At the ML-HSE06 hybrid DFT level, amorphous Ti49La41Si10 oxide (remark: a learned potential made the glass) shows a predicted bandgap with tail states of 4.6 eV. According to ML-r2SCAN+rVV10, non-crystalline Ti₀.₅₈N₀.₄₂ (ρ = 2.686 g/cm³) (remark: a learned potential made the glass) has a per-atom formation energy of -1.3 eV per atom.